Values estimated by a neural network for materials that may not exist:

ML-r2SCAN gives Mg and Pd on each other's sites in SrCa5Mg24Ag3Pd6 (I4/mmm) (charge: 0) a formation energy of a pair of neighbouring anti-site defects of 0.76 eV.